ML-r²SCAN+rVV10 gives a neutral O vacancy (V_O) in Nb4Ni3Se5O12 (space group #166) (O-rich chemical potentials) an E_f of 4.2 eV.
ML-r²SCAN with HSE06 band edges predicts that a Nb-for-Al substitution (Nb_Al) in InAl2P3 (space group #9) (remark: further charges may be stable) has a (+/0) level relative to the valence band maximum of 1.0 eV.
ML-r²SCAN+U gives MnCrPO6 (space group #102) a rigidity modulus of 146 GPa.
an ML model of a dielectric-dependent hybrid + SOC predicts that the Pb0.5Sr0.5SnO3/LaScO3 interface on a (001) Ba0.5Pb0.5ZrO3 substrate (remark: this method failed a lab check) has an electron barrier from the first layer into the second layer of 2.5 eV.